At the ML-DFT-r2SCAN level, Ca₂Pd₄Ga₃Al in P4̄m2 shows a reflectivity (450 nm) of 59.4 %.
At the ML-DFT-r2SCAN level, Zn₈In₄Ge₃Pd₃ in Cm shows a reflectivity (450 nm) of 70.2 %.
At the ML-DFT-r2SCAN level, La2MgPt2Zn3 in Cm shows a reflectivity (450 nm) of 53.4 %.
At the ML-DFT-r2SCAN level, Y3Cu3Al2 in Pmmm shows a reflectivity (450 nm) of 46.7 %.
At the ML-DFT-r2SCAN level, Zn₃Ga₂Al in P6₃/mmc shows a reflectivity (450 nm) of 91.0 %.
According to ML-DFT-r2SCAN, Ba2YPt4Rh3 in P-4m2 has a reflectivity (450 nm) of 46.2 %.
According to ML-DFT-r2SCAN, ScZrInGa in P4mm has a reflectivity (450 nm) of 48.5 %.
At the ML-DFT-r2SCAN level, KW₁₉N₃₀ in Amm2 shows a reflectivity (450 nm) of 36.0 %.